Estimates, from a fitted model

# ML-estimated Debye temperature Θ_D [kelvin]
Fm-3m Sn0.33In0.67Te is 160
La2AuAs2O is 250
V0.22Ta0.78 is 250
CaSi7Pt3 is 390
LaIrAs is 230
Fm-3m HfTaTiN3 is 540
Mn35Co50Sn15 is 390
KZrON is 490
Hf1.35Sn1.65Pt2 is 230
Ir0.91Se1.92O0.08 is 250
Na2Al6C5 is 670
ScNbTiVZr is 250
SmMn2SbBi is 210
YCuTe2O8 is 400
Si10Y11 is 440
La6MgSb15 is 220